Approximate values from a learned model for known or invented materials:

| Formula | Space group | System | Theory | Surface energy per unit area [J m⁻²] |
|---|---|---|---|---|
| Cd3Al7B12 | P-6m2 | (0001) surface | ML-r2SCAN | 0.34 |